Neural-network predictions for possibly hypothetical materials:

With ML-HSE06 + spin-orbit coupling, we obtain for the GaAs₀.₉₃₇₅P₀.₀₆₂₅/Cd₀.₂₅Mg₀.₇₅S interface on a (001) GaAs substrate (remark: this method failed a lab check) a hole barrier from the first layer into the second of 2.18 eV.

Calculations on the Cd₀.₅Mg₀.₅S₀.₆₂₅Te₀.₃₇₅/Al₀.₆₈₇₅Ga₀.₃₁₂₅As₀.₅Sb₀.₅ interface on a (001) GaSb substrate with ML-HSE06 + spin-orbit coupling (remark: this method failed a lab check) yield a hole barrier from the first layer into the second of -1.04 eV.

Calculations on the Si₀.₂₈₁₂₅Ge₀.₇₁₈₇₅/Si₀.₅₉₃₇₅Ge₀.₄₀₆₂₅ interface on a (001) Si substrate with ML-HSE06 + spin-orbit coupling (remark: this method failed a lab check) yield a hole barrier from the first layer into the second of 0.33 eV.

With ML-HSE06 + spin-orbit coupling, we obtain for GaSb/In0.0625Al0.9375As on GaAs(001) (remark: this method failed a lab check) a hole barrier from the first layer into the second of 1.67 eV.

With ML-HSE06 + spin-orbit coupling, we obtain for the InAs₀.₁₈₇₅P₀.₈₁₂₅/Zn₀.₂₅Cd₀.₁₂₅Mg₀.₆₂₅Se interface on a (001) InP substrate (remark: this method failed a lab check) a hole barrier from the first layer into the second of 1.06 eV.

With ML-HSE06 + spin-orbit coupling, we obtain for the Al₀.₇₅Ga₀.₂₅As/Si₀.₈₇₅Sn₀.₁₂₅ interface on a (001) GaAs substrate (remark: this method failed a lab check) a hole barrier from the first layer into the second of -0.51 eV.

Calculations on ZnTe/InP on In0.125Al0.875Sb(110) with ML-HSE06 + spin-orbit coupling (remark: this method failed a lab check) yield a hole barrier from the first layer into the second of 0.12 eV.

Calculations on CdTe/Zn0.75Mg0.25S0.5Se0.5 on CdTe(001) with ML-HSE06 + spin-orbit coupling (remark: this method failed a lab check) yield a hole barrier from the first layer into the second of 0.49 eV.